Surrogate-model predictions

formula; functional; remark; work of separation [J/m²]
Fm-3m La(111) on I4/mmm In(110); ML-predicted r2SCAN+rVV10; -; 2.02
Ta(110) on top of WB(112) (α-MoB structure); ML-predicted r2SCAN+rVV10; this method has passed no lab check, and failed one on pairs that react; 5.23